Surrogate-model predictions

With surrogate HSE, we obtain for a defect pair of sodium at an interstitial site and vanadium at an interstitial site in β-Si3N4 a binding energy (positive if they attract) (Fermi level at the conduction band's bottom) of 0.66 eV. Calculations on the aluminum-lithium pair (Al_C–Li_i) in C (space group Fd-3m, No. 227) with estimated HSE yield a binding energy (positive if they attract) (Fermi level at the valence band's top) of 1.24 eV. Calculations on the silver-strontium pair (AgMo–SrMo) in 2H-MoS2 with ML-HSE yield a binding energy (positive if they attract) (Ag_Mo(0) + Sr_Mo(-1) → Ag_Mo–Sr_Mo(-1)) of 1.21 eV. With estimated HSE, we obtain for the tungsten-hydrogen pair (W_Hf–H_i) in HfO2 (space group Pca21, No. 29) a binding energy (positive if they attract) (W_Hf(-3) + H_i(-1) → W_Hf–H_i(-4)) of 0.14 eV. Calculations on the iron-oxygen pair (Fe_i–O_i) in zinc-blende InP (space group F-43m, No. 216) with surrogate HSE yield a binding energy (positive if they attract) (Fe_i(+2) + O_i(0) → Fe_i–O_i(+2)) of 0.43 eV. With ML-estimated HSE, we obtain for the hydrogen-lithium pair (H_i–Li_i) in c-Si a binding energy (positive if they attract) (H_i(-1) + Li_i(+1) → H_i–Li_i(0)) of 1.09 eV. Calculations on the strontium-zirconium pair (SrAl–ZrAl) in wurtzite AlN (space group P63mc, No. 186) with estimated HSE yield a binding energy (positive if they attract) (Sr_Al(0) + Zr_Al(+1) → Sr_Al–Zr_Al(+1)) of 0.27 eV. Calculations on the vacancy-sodium pair (Vac_Ge–Na_i) in zinc-blende Si0.5Ge0.5 (chemically ordered alloy) with ML-HSE yield a binding energy (positive if they attract) (v_Ge(-2) + Na_i(+1) → v_Ge–Na_i(-1)) of 1.49 eV. With surrogate HSE, we obtain for the aluminum-sodium pair (AlGa–NaGa) in beta-Ga2O3 (space group C2/m, No. 12) a binding energy (positive if they attract) (between neutral defects) of 0.1 eV. With surrogate HSE, we obtain for the oxygen-lithium pair (O_N–Li_i) in h-BN (space group P63/mmc, No. 194) a binding energy (positive if they attract) (between neutral defects) of 2.17 eV. With ML-predicted HSE, we obtain for the silicon-sodium pair (Si_O–Na_i) in cassiterite (SnO2) a binding energy (positive if they attract) (between neutral defects) of 1.11 eV. With ML-estimated HSE, we obtain for the carbon-vacancy pair (CO–VO) in zincite (ZnO) a binding energy (positive if they attract) (between neutral defects) of 0.39 eV. With estimated HSE, we obtain for the aluminum-zinc pair (AlTi–ZnTi) in anatase (TiO2) a binding energy (positive if they attract) (Al_Ti(-1) + Zn_Ti(-2) → Al_Ti–Zn_Ti(-3)) of -0.06 eV. With ML-predicted HSE, we obtain for the vacancy-beryllium pair (Vac_P–Be_i) in zinc-blende GaP a binding energy (positive if they attract) (v_P(+1) + Be_i(+2) → v_P–Be_i(+3)) of 0.32 eV. Calculations on the fluorine-sulfur pair (FC–SC) in 3C-SiC (space group F-43m, No. 216) with ML-predicted HSE yield a binding energy (positive if they attract) (F_C(+1) + S_C(+2) + e⁻ → F_C–S_C(+2)) of 0.55 eV. Calculations on the phosphorus-tin pair (PN–SnGa) in hexagonal GaN with ML-estimated HSE yield a binding energy (positive if they attract) (between neutral defects) of -0.06 eV. With ML-estimated HSE, we obtain for the lithium-oxygen pair (LiZn–OSe) in cubic ZnSe a binding energy (positive if they attract) (between neutral defects) of 0.49 eV. With ML-HSE, we obtain for S on Ge's site next to interstitial Na in diamond-cubic Ge (space group Fd-3m) a binding energy (positive if they attract) (between neutral defects) of 0.65 eV. Calculations on Mo on Hf's site next to interstitial Be in HfSiO4 (space group I41/amd) with ML-HSE yield a binding energy (positive if they attract) (Fermi level at the valence band's top) of -1.37 eV. With surrogate HSE, we obtain for the sodium-chromium pair (Na_Zr–Cr_i) in monoclinic ZrO2 (space group P21/c, No. 14) a binding energy (positive if they attract) (Na_Zr(-1) + Cr_i(+3) + h⁺ → Na_Zr–Cr_i(+3)) of 1.54 eV. Calculations on S on O's site next to interstitial N in alpha-quartz SiO2 (space group P3221) with ML-predicted HSE yield a binding energy (positive if they attract) (Fermi level at the conduction band's bottom) of 0.39 eV. Calculations on the iodine-vacancy pair (IO–VO) in sapphire (Al2O3) with ML-HSE yield a binding energy (positive if they attract) (between neutral defects) of 2.1 eV. Calculations on the germanium-sodium pair (Ge_In–Na_i) in cubic In2O3 with ML-estimated HSE yield a binding energy (positive if they attract) (Ge_In(+1) + Na_i(+1) → Ge_In–Na_i(+2)) of -0.17 eV. Calculations on the hafnium-zirconium pair (HfGa–ZrGa) in zinc-blende GaAs (space group F-43m, No. 216) with ML-HSE yield a binding energy (positive if they attract) (Hf_Ga(+1) + Zr_Ga(+1) + 2 e⁻ → Hf_Ga–Zr_Ga(0)) of -0.09 eV. With ML-HSE, we obtain for the lithium-fluorine pair (Li_Mg–F_i) in MgO (space group Fm-3m, No. 225) a binding energy (positive if they attract) (between neutral defects) of 1.6 eV. Calculations on S on O's site next to a vacancy of Ti in tetragonal SrTiO3 (space group I4/mcm) with surrogate HSE yield a binding energy (positive if they attract) (S_O(+2) + v_Ti(-4) → S_O–v_Ti(-2)) of 1.92 eV. Calculations on the germanium-magnesium pair (GeAl–MgLa) in rhombohedral perovskite LaAlO3 with ML-estimated HSE yield a binding energy (positive if they attract) (between neutral defects) of 4.8 eV. With ML-HSE, we obtain for the calcium-magnesium pair (CaGa–MgZn) in InGaZnO4 (space group P2/m, No. 10) (chemically ordered alloy) a binding energy (positive if they attract) (Ca_Ga(0) + Mg_Zn(0) → Ca_Ga–Mg_Zn(0)) of 0 eV. Calculations on the fluorine-nitrogen pair (F_i–N_i) in fluorite CaF2 with surrogate HSE yield a binding energy (positive if they attract) (F_i(-1) + N_i(+1) → F_i–N_i(0)) of 1.2 eV. Calculations on Br on O's site next to Cu on Ge's site in α-quartz GeO2 (space group P3121) with surrogate HSE yield a binding energy (positive if they attract) (Br_O(+1) + Cu_Ge(-3) → Br_O–Cu_Ge(-2)) of 3.39 eV. With ML-HSE, we obtain for the tungsten-yttrium pair (WZr–YZr) in ordered Hf0.5Zr0.5O2 (space group Pc, No. 7) (chemically ordered alloy) a binding energy (positive if they attract) (Fermi level at the host's own trapped hole's level) of 0.11 eV. With ML-HSE, we obtain for the molybdenum-tin pair (MoB–SnB) in c-BAs a binding energy (positive if they attract) (Mo_B(+2) + Sn_B(+1) → Mo_B–Sn_B(+3)) of -0.78 eV.